Machine-learning estimates, not calculations

1. polar orthorhombic HfO2 (Pca21), nearest-neighbour pair of the Ba-on-Hf substitution and Sc at a site normally held by Hf: estimated HSE06 binding energy (positive if they attract) (Ba_Hf(-2) + Sc_Hf(-1) → Ba_Hf–Sc_Hf(-3)) -0.17 eV